These calculated values have been blurred a little, so none is exact.

With exchange and correlation described by approximate HSE06, the binding energy of the complex (positive = bound) for neutral defects for the (Hᵢ–Nb(W)) defect complex in 2H-tungsten disulfide is 1.91 eV.
In approximate r²SCAN+rVV10 with HSE06 band edges, the conduction-band edge of PbFI above that of SnSe₂ associated with the 2D heterostructure PbFI/SnSe₂ is 0.4 eV.
With approximate r²SCAN+rVV10 with HSE06 band edges, the valence-band edge of SiC above that of GdVO₄ for 6H SiC(0001)B on a zircon-type GdVO₄(110) substrate (remark: 4f levels left out) is about 2.6 eV.
Within approximate HSE06 + SOC, the valence-band edge of InP above that of Al₀.₅Ga₀.₅P₀.₂₅Sb₀.₇₅ for the junction between InP and Al₀.₅Ga₀.₅P₀.₂₅Sb₀.₇₅, strained to InP (001) comes to about -0.87 eV.
If approximate HSE06 is used for the (V(Al)–Mg(Al)) defect complex in aluminum nitride (remark: Mg_Al–v_Al(-4) may not be converged; Mg_Al–v_Al can rearrange into a lower defect; v_Al can rearrange into a lower defect), the resulting binding energy of the complex (positive = bound) for (Mg(Al)–V(Al))⁻⁴ formed from Mg(Al)⁻¹ + V(Al)⁻³ is about -1.0 eV.
At the approximate r²SCAN with HSE06 band edges level, the Schottky barrier height for electrons for the YB₂/InP(110) metal-semiconductor junction (remark: this method failed its lab check) is about 0.18 eV.
The approximate r2SCAN value of the work of adhesion W_ad for rigid separation for crystalline W3MoN4 on amorphous HfO2 with 7 O/nm² between them (remark: a learned potential made the glass) is 4.29 J/m^2.
Question: For Sb for Si in the film (site 1, with 2 Ti and 2 Si as neighbours) at a contact of amorphous Ti0.50Si0.50 on Si, wide sample 9, what is the bulk-to-site segregation energy in approximate HSE06 + SOC? Answer: about -1.25 eV.
In the case of V(Sn)-mediated Ta(Sn) diffusion in rutile tin dioxide (q = -3), the activation barrier for 3D migration (upper bound) from approximate r2SCAN is about 5.2 eV.
The entry for the Bi-for-As or Bi-for-P substitution at the heterointerface of In₀.₅Al₀.₅As on (001)-oriented InP (at a coverage of 0.72 × 10¹⁴ atoms cm⁻²) records the approximate r2SCAN interfacial segregation energy relative to bulk InP as 0.0 eV.
The energy required to form a vacancy for V(Ta)-mediated Ag(Ta) diffusion in bcc tantalum, according to approximate r2SCAN, is 3.28 eV.
With approximate HSE06 + SOC, the valence-band edge of Si₀.₇₅Ge₀.₂₅ above that of Si₀.₁₅₆₂₅Ge₀.₈₄₃₇₅ for the junction between SiGe (Ge fraction 0.25) and SiGe (Ge fraction 0.84375), strained to Si₀.₇₅Ge₀.₂₅ (001) is about -0.68 eV.
Note on the W host with Zn solute at T = 750 K: grain boundary segregation energy for the lowest-energy site with approximate r2SCAN is about -1.20 eV.
The short answer is that the approximate r2SCAN three-dimensional migration energy for migration of the tin interstitial in gallium phosphide (q = +2) is 1.32 eV.
The approximate HSE06 functional places the (+1/0) charge transition level above the VBM for the (Fᵢ–Hf(Si)) defect complex in low quartz (silica) (remark: Hf_Si–F_i(+1) can rearrange into a lower defect; the host may rearrange around Hf_Si–F_i(0); Hf_Si–F_i can rearrange into a lower defect; the host may rearrange around Hf_Si–F_i(+1)) at 0.92 eV.
The approximate r2SCAN result for the (+7/+5) charge transition level above the VBM of the (N(O)–Ge(Zr)) defect complex in monoclinic zirconia (remark: the host may rearrange around Ge_Zr–N_O(+7); Ge_Zr–N_O(+7) may not be converged; Ge_Zr–N_O(+5) has rearranged away from the named sites) is -0.93 eV.
